Estimates, from a fitted model

For each compound: ML-estimated band gap [eV]; ML-estimated ΔH_f [eV atom⁻¹]; ML-estimated average atomic volume [Å³]; ML-estimated Debye θ [K]; ML-estimated shear modulus [GPa]
In$_{0.13}$Al$_{0.87}$S | 2.65 -1.1 22 290 20
Ag$_{0.3}$K$_{0.7}$BiP$_2$Se$_6$ | 1.42 -0.37 27 170 12
Zn(ClO$_3$)$_2$ [P2$_1$, no. 4] | 6.92 -0.43 14.5 270 13
Ti2N2O | 1.50 -2.1 11.1 630 90
KTa$_3$O$_8$ | 4.08 -3.0 13.8 350 56
NaNiCuS$_3$ | 0.77 -0.59 17.8 280 21
Al(IO$_3$)$_3$ | 4.26 -0.9 14.2 280 25
LiAuCl$_4$ | 2.27 -0.9 24 150 6.7
Na2CoCl3.97Br0.03 | 3.74 -1.7 23 250 11
K2CdSnTe4 [I-42m] | 1.34 -0.72 34 140 10
Rb4BiP3Se7 | 1.54 -0.74 32 140 9
CsTe$_4$As | 0.92 -0.39 38 130 7.9
Li0.75Na0.25NiO2 | 0.54 -1.5 9.4 480 55
TiCo$_{0.57}$Ni$_{0.43}$O$_3$ | 2.25 -2.5 10.3 560 76
Ge0.79Ca0.21S | 1.69 -0.74 22 290 24
Ni2NF [Fm-3m] | 2.53 -0.75 9.8 450 69
CsPbBr$_{2.57}$Cl$_{0.43}$ | 2.44 -1.5 38 120 7.5
MgSb$_2$S$_6$ | 1.79 -0.52 23 250 19
InP$_{0.97}$Sb$_{0.03}$ | 1.28 -0.34 26 300 33
NaTiAg3Se4 | 1.63 -0.68 25 160 10
Tl$_2$PdO$_2$ | 0.65 -0.66 17.6 160 16
Rb1.48Mg0.3Ti7.7O16 | 3.22 -3.2 12.5 530 63
MgZnS$_2$ | 4.22 -1.4 21 350 25
Ca$_2$Ge$_{0.7}$Sn$_{0.3}$ | 0.91 -0.71 29 290 22